These calculated values have been blurred a little, so none is exact

When a S_O-Ti_Ga pair in β-Ga2O3 (C2/m) is calculated with approximate DFT-HSE06 (remark: S_O–Ti_Ga(+5) may not be converged; S_O(+4) may not be converged; the host may rearrange around S_O(+4)), the pairing energy (energy released on pairing) for S_O[+4] + Ti_Ga[+1] -> (S_O-Ti_Ga)[+5] is -1.55 eV.
When a P_Si-V_Si pair in tetragonal ZrSiO4 (I4_1/amd) is calculated with approximate DFT-HSE06 (remark: P_Si–v_Si(+1) can rearrange into a lower defect; the host may rearrange around P_Si–v_Si(+1); P_Si–v_Si can rearrange into a lower defect), the (0/+1) donor level above the valence band is 1.63 eV.
When V_Si in 4H-SiC (P6_3mc) is calculated with approximate DFT-HSE06 (remark: v_Si can rearrange into a lower defect), the (−3/−2) triple acceptor level above the valence band is 2.49 eV.
When a Mg_Al-Si_Al pair in theta-Al2O3 is calculated with approximate DFT-HSE06, the pairing energy (energy released on pairing) for Mg_Al[0] + Si_Al[+1] -> (Mg_Al-Si_Al)[+1] is 0.42 eV.
We ran approximate DFT-HSE06 on an Al_Ga-Al_Ga pair in wurtzite GaN and found that its pairing energy (energy released on pairing) for neutral pair from neutral constituents is 0.03 eV.
When Ga on Zr's site next to Ti on Zr's site in monoclinic ZrO2 (P21/c) is calculated with approximate DFT-HSE06, the acceptor ionization energy (−1/0) is 0.55 eV.
We ran approximate DFT-HSE06 on a V_Si-V_Si pair in diamond cubic Si and found that its (−2/−1) double acceptor level above the valence band is 0.81 eV.
We ran approximate DFT-HSE06 on a Ga_Mg-Ga_Mg pair in cubic MgO (Fm-3m) and found that its pairing energy (energy released on pairing) for Ga_Mg[−1] + Ga_Mg[−1] -> (Ga_Mg-Ga_Mg)[−2] is -0.39 eV.
We ran approximate DFT-HSE06 on an Al_Hf-V_O pair in monoclinic HfO2 and found that its pairing energy (energy released on pairing) for Al_Hf[−1] + V_O[+1] -> (Al_Hf-V_O)[0] is 1.21 eV.
We ran approximate DFT-HSE06 on a S_C-Sn_C pair in cubic C (Fd-3m) (remark: S_C–Sn_C(-2) has rearranged away from the named sites; the host may rearrange around S_C–Sn_C(-2); S_C–Sn_C(-2) may not be converged) and found that its pairing energy (energy released on pairing) for S_C[−1] + Sn_C[0] + e⁻ -> (S_C-Sn_C)[−2] is 2.11 eV.
We ran approximate DFT-HSE06 on migration of the Pt interstitial in β-Si3N4 (neutral charge state) and found that its migration barrier along [0 0 1] is 0.51 eV.
We ran approximate DFT-HSE06 on migration of the S interstitial in wurtzite BeO (2+ charge state) and found that its migration barrier along [1 1 0] is 0.81 eV.
When a Mg_Al-H_i pair in rhombohedral LaAlO3 is calculated with approximate DFT-HSE06, the pairing energy (energy released on pairing) for Mg_Al[+1] + H_i[+1] -> (Mg_Al-H_i)[+2] is 0.01 eV.
We ran approximate DFT-r2SCAN on diffusion of the Al_La-V_La complex in hexagonal La2O3 (3- charge state) (remark: The lowest form's or the saddle's largest moves, in the smaller cell and then in HSE06, add up to over 0.8 Å, so HSE06's value is less sure) and found that its migration energy barrier E_m parallel to the (0 0 1) plane is 0.72 eV.
We ran approximate DFT-HSE06 on a C_As-V_As pair in cubic BAs (F-43m) (remark: C_As–v_As(-1) can rearrange into a lower defect; v_As(0) can rearrange into a lower defect) and found that its pairing energy (energy released on pairing) for C_As[−1] + V_As[0] -> (C_As-V_As)[−1] is 0.98 eV.
When a Be_Ga-V_As pair in zinc blende GaAs is calculated with approximate DFT-HSE06 (remark: v_As can rearrange into a lower defect), the pairing energy (energy released on pairing) for Be_Ga[−1] + V_As[+3] -> (Be_Ga-V_As)[+2] is 1.32 eV.
We ran approximate DFT-HSE06 on an O_S-V_S pair in 2H-WS2 (P6_3/mmc) and found that its pairing energy (energy released on pairing) for neutral pair from neutral constituents is -0.04 eV.
We ran approximate DFT-r2SCAN on diffusion of the Ru_Nb-V_Nb complex in bcc Nb and found that its migration barrier in all three dimensions is 1.23 eV.
When N on O's site next to a vacancy of O in InGaZnO4 (P2/m) (an ordered alloy) is calculated with approximate DFT-HSE06, the pairing energy (energy released on pairing) for N_O[−1] + V_O[+2] -> (N_O-V_O)[+1] is 0.94 eV.
We ran approximate DFT-HSE06 on La on Ca's site next to a vacancy of Ca in CaF2 (Fm-3m) (remark: at or just beyond a band edge in HSE06) and found that its (−2/−1) double acceptor level above the valence band is 9.2 eV.
When C_N in cubic BN is calculated with approximate DFT-HSE06, the (0/+1) donor level above the valence band is 0.85 eV.
When an Al_Zr-La_Zr pair in monoclinic ordered Hf0.5Zr0.5O2 (Pc) (an ordered alloy) is calculated with approximate DFT-HSE06 (remark: the host may rearrange around Al_Zr–La_Zr(0)), the pairing energy (energy released on pairing) for Al_Zr[0] + La_Zr[0] -> (Al_Zr-La_Zr)[0] is 1.74 eV.
We ran approximate DFT-HSE06 on a Li_Zn-Li_Zn pair in wurtzite ZnO (P6_3mc) and found that its acceptor ionization energy (−1/0) is 0.2 eV.
We ran approximate DFT-HSE06 on a B_Al-V_N pair in wurtzite AlN (P6_3mc) (remark: B_Al–v_N can rearrange into a lower defect) and found that its acceptor ionization energy (−1/0) is 4.95 eV.
When a Hf_In-H_i pair in bixbyite In2O3 is calculated with approximate DFT-HSE06, the pairing energy (energy released on pairing) for Fermi level at the host's own trapped hole's level is -0.49 eV.
We ran approximate DFT-HSE06 on a Zr_Y-H_i pair in cubic Y2O3 (Ia-3) and found that its (0/+2) transition level above the valence band is 3.81 eV.
When a V_O-V_O pair in C-type Sc2O3 is calculated with approximate DFT-HSE06, the (0/+1) donor level above the valence band is 4.14 eV.
When Cu migration by the interstitial mechanism in SiO2 (P3221) (α-quartz, charge +1) is calculated with approximate DFT-r2SCAN, the migration barrier along [0 0 1] is 0.28 eV.
We ran approximate DFT-HSE06 on migration of the As interstitial in rutile SnO2 (5+ charge state) and found that its migration barrier along [0 0 1] is 0.85 eV.
When a P_Ge-F_i pair in Ge-I is calculated with approximate DFT-HSE06, the pairing energy (energy released on pairing) for neutral pair from neutral constituents is 1.22 eV.
When a V_Sr-V_Sr pair in tetragonal SrTiO3 (I4/mcm) is calculated with approximate DFT-HSE06 (remark: sensitive to the host's soft mode; the perfect host can distort, which the reference lacks; the host may rearrange around v_Sr–v_Sr(0); the host may rearrange around v_Sr–v_Sr(-1)), the acceptor ionization energy (−1/0) is 1.22 eV.